Estimates for ideal, clean interfaces

I41/amd TbVO4(110) on R-3m Ba3Nb2O8(0001) | ML-estimated r2SCAN+rVV10 | work per unit area to separate the interface into two free surfaces: 0.8 J m-2
hexagonal HfB2 (0001) on top of CrB-type TaB (111) | ML-estimated r2SCAN+rVV10 | work per unit area to separate the interface into two free surfaces: 5.7 J m-2
Ni (001) in contact with Ti2N (101) (anti-rutile structure) | ML-estimated r2SCAN+rVV10 (remark: this method has passed no lab check, and failed one on pairs that react) | reversible work per unit area to separate the interface into two free surfaces: 3.9 J m-2
I4/mmm NbPd3(101) on P-3m1 MgI2(0001) | ML-estimated r2SCAN+rVV10 (remark: this method failed a lab check: work of separation) | work per unit area to separate the interface into two free surfaces: 0.7 J m-2
rhombohedral SrZrN2 (10-14) on top of orthorhombic Al2TiO5 (010) | ML-estimated r2SCAN+rVV10 | work per unit area to separate the interface into two free surfaces: 1.1 J m-2
Im-3m W(110) on R32 Ni3Se2(01-12) | ML-estimated r2SCAN+rVV10 | work per unit area to separate the interface into two free surfaces: 3.2 J m-2
antifluorite Na2O (110) on top of rhombohedral LaAlO3 (10-14) | ML-estimated r2SCAN+rVV10 | work per unit area to separate the interface into two free surfaces: 1.2 J m-2
P4/mmm FeNi(001) on Pm-3n Cr3Si(110) | ML-estimated r2SCAN+rVV10 | work per unit area to separate the interface into two free surfaces: 6.1 J m-2
I4/mcm Ir3Si(001) on Fm-3m SrO(100) | ML-estimated r2SCAN+rVV10 (remark: this method failed a lab check: work of separation) | work per unit area to separate the interface into two free surfaces: 1.2 J m-2
hexagonal TaB2 (0001) on top of hexagonal Ho (10-10) | ML-estimated r2SCAN+rVV10 | work per unit area to separate the interface into two free surfaces: 4.5 J m-2
Fm-3m ScB12(110) on P63mc AlN(11-20) | ML-estimated r2SCAN+rVV10 (remark: this method failed a lab check: work of separation) | work per unit area to separate the interface into two free surfaces: 3.2 J m-2
P-421m BaS3(001) on Pn-3m Ag2O(110) | ML-estimated r2SCAN+rVV10 | work per unit area to separate the interface into two free surfaces: 0.8 J m-2
monoclinic Li3TaO4 (001) on top of cubic MgAl2O4 (100) | ML-estimated r2SCAN+rVV10 | work per unit area to separate the interface into two free surfaces: 1.6 J m-2
fcc Al (111) on top of cubic ScNiBi (110) | ML-estimated r2SCAN+rVV10 (remark: this method failed a lab check: work of separation) | work per unit area to separate the interface into two free surfaces: 1.8 J m-2
Pm-3m YbPd(110) on I-42d AgInSe2(110) | ML-estimated r2SCAN+rVV10 (remark: this method failed a lab check: work of separation) | work per unit area to separate the interface into two free surfaces: 1.7 J m-2
Fm-3m Cu(111) on P6/mmm BaAg5(11-21) | ML-estimated r2SCAN+rVV10 | work per unit area to separate the interface into two free surfaces: 2.2 J m-2